ML-HSE06+SOC predicts that Si0.03125Ge0.875Sn0.09375/In0.3125Al0.375Ga0.3125As on GaAs(001) (remark: this method failed a lab check) has an electron barrier from Si$_{0.03125}$Ge$_{0.875}$Sn$_{0.09375}$ into In$_{0.3125}$Al$_{0.375}$Ga$_{0.3125}$As of 0.1 eV.
ML-DFT-HSE06 predicts that Mg on In's site in InAl3P4 (space group P-43m) (remark: further charges may be stable) has a transition level ε(-/0) measured from the VBM of 0.1 eV.